Estimates from a network trained on simulations for real and hypothetical materials (not calculations).

Rh2Ni2Cu2Ga4Ca (P4/nmm) by ML-DFT-r2SCAN → Poisson's ratio σ 0.318
Ga2Ca3As4 (Pnnm) by ML-DFT-r2SCAN → Poisson's ratio σ 0.229
Mn3P2S8 (P-3m1) by ML-r²SCAN+rVV10 → Poisson's ratio σ 0.260
Sr3ScY4 (P4/mmm) by ML-DFT-r2SCAN → Poisson's ratio σ 0.248
Fe7CdCl12 (R-3m) by ML-DFT-r2SCAN → Poisson's ratio σ 0.304
SnAg4La5 (P4/mmm) by ML-DFT-r2SCAN → Poisson's ratio σ 0.363
Pd8Nb3Zr (P3m1) by ML-DFT-r2SCAN → Poisson's ratio σ 0.344
Ba2Sr4Hf3O12 (P-43m) by ML-r²SCAN+rVV10 → Poisson's ratio σ 0.259
Nb3TaTi (C2/m) by ML-DFT-r2SCAN → Poisson's ratio σ 0.399
HgNO2 (P21/c) by ML-r²SCAN+rVV10 → Poisson's ratio σ 0.353
Os3GaV4Sc6C10 (P4/mmm) by ML-DFT-r2SCAN → Poisson's ratio σ 0.243
SbGaO3 (R3c) by ML-r²SCAN+U → Poisson's ratio σ 0.301
Sr2CuRh3S8 (Cm) by ML-DFT-r2SCAN → Poisson's ratio σ 0.348
TiNpZrHfSi4P4 (P4mm) by ML-DFT-r2SCAN → Poisson's ratio σ 0.204
Cu3PtZr (P2/m) by ML-DFT-r2SCAN → Poisson's ratio σ 0.351
Pt2IrCu12Sr3 (C2/m) by ML-DFT-r2SCAN → Poisson's ratio σ 0.329